Estimated by a model fitted to DFT

At the ML-r²SCAN+rVV10 level, orthorhombic TiGe$_{2}$(111)/cubic MgAu(110) shows a work of separation of 1.48 J/m².
At the ML-r²SCAN+rVV10 level, hcp Os(10$\bar{1}$0)/hexagonal Mg(0001) shows a work of separation of 3.55 J/m².
According to ML-r²SCAN+rVV10, Pmmn Cu3Sn(001) on R32 Ni3S2(01-12) has a work of separation of 1.92 J/m².
According to ML-r²SCAN+rVV10, Im-3m W(111) on Pm-3m TiIr3(110) has a work of separation of 6.58 J/m².
At the ML-r²SCAN+rVV10 level, hexagonal TiB$_{2}$(10$\bar{1}$1)/β-Mo$_{2}$N(100) shows a work of separation of 3.65 J/m².
At the ML-r²SCAN+rVV10 level, Fm-3m Al(110) on Im-3m Cr(110) shows a work of separation of 3.64 J/m².
At the ML-r²SCAN+rVV10 level, P63/mmc Pt2Si3(0001) on Pm-3m CsPbF3(100) (remark: this method failed a lab check: work of separation) shows a work of separation of 0.74 J/m².
According to ML-r²SCAN+rVV10, hexagonal Ru(10$\bar{1}$0)/cubic HfC(100) has a work of separation of 3.59 J/m².
According to ML-r²SCAN+rVV10, P6322 BaAl2O4(0001) on R-3m RbLaSe2(0001) has a work of separation of 0.41 J/m².
According to ML-r²SCAN+rVV10, monoclinic TaSb$_{2}$(10$\bar{1}$)/delafossite PtCoO$_{2}$(0001) has a work of separation of 3.54 J/m².
At the ML-r²SCAN+rVV10 level, bcc Ta(110)/monoclinic Ni$_{3}$Sn$_{4}$(20$\bar{1}$) shows a work of separation of 3.32 J/m².
According to ML-r²SCAN+rVV10, an Au(111)/W-terminated W$_{2}$B(001) stack (remark: this method has passed no lab check, and failed one on pairs that react) has a work of separation of 3.94 J/m².
At the ML-r²SCAN+rVV10 level, CsCl-type PrCd(111)/tetragonal Sr$_{2}$ZnN$_{2}$(001) (remark: this method failed a lab check: work of separation) shows a work of separation of 1.35 J/m².
According to ML-r²SCAN+rVV10, trigonal Ag$_{2}$F(01$\bar{1}$1)/orthorhombic PdF$_{4}$(110) (remark: this method failed a lab check: work of separation) has a work of separation of 1.39 J/m².
According to ML-r²SCAN+rVV10, a Zn(0001)/CeO$_{2}$(111) stack (remark: this method failed a lab check: a work of adhesion's change between two substrates) has a work of separation of 1.07 J/m².
At the ML-r²SCAN+rVV10 level, cubic Sc$_{3}$InN(100)/orthorhombic CuTe(001) shows a work of separation of 1.64 J/m².
At the ML-r²SCAN+rVV10 level, a Zr(0001)/Si$_{2}$N$_{2}$O(110) stack (remark: this method failed its lab check) shows a work of separation of 2.86 J/m².
According to ML-r²SCAN+rVV10, monoclinic Ta$_{2}$O$_{5}$(100)/rhombohedral RbErS$_{2}$(10$\bar{1}$4) has a work of separation of 0.7 J/m².
According to ML-r²SCAN+rVV10, cubic NiAl(110)/trigonal La$_{2}$O$_{3}$(01$\bar{1}$1) (remark: this method failed a lab check: work of separation) has a work of separation of 1 J/m².
According to ML-r²SCAN+rVV10, cubic SrF$_{2}$(110)/cubic NaCl(100) has a work of separation of 0.57 J/m².
According to ML-r²SCAN+rVV10, tetragonal Cr$_{5}$B$_{3}$(001)/cubic AlAs(110) (remark: this method failed a lab check: work of separation) has a work of separation of 3.2 J/m².
According to ML-r²SCAN+rVV10, Pnma ZrPtGe(100) on Pm-3m SrHg(110) has a work of separation of 1.94 J/m².
At the ML-r²SCAN+rVV10 level, Be(0001) on TiO2(001) (anatase structure) (remark: this method failed a lab check: a work of adhesion's change between two substrates) shows a work of separation of 1.31 J/m².
According to ML-r²SCAN+rVV10, hexagonal Ti(0001)/SiC(111)B [F$\bar{4}$3m] (remark: this method failed a lab check: work of separation) has a work of separation of 6.37 J/m².